Properties predicted by machine learning for known or invented materials:

We ran ML-DFT-r2SCAN on NbNiZn2 (F-43m, cubic) and found that its bulk modulus is 168 GPa. When Y6RuIrPt2 (R3, rhombohedral) is calculated with ML-DFT-r2SCAN, the bulk modulus is 81 GPa. We ran ML-DFT-r2SCAN on ZrRhCuAl (F-43m, cubic) and found that its bulk modulus is 164 GPa. We ran ML-DFT-r2SCAN on PbCrPa2O8 (P-1, triclinic) and found that its bulk modulus is 119 GPa.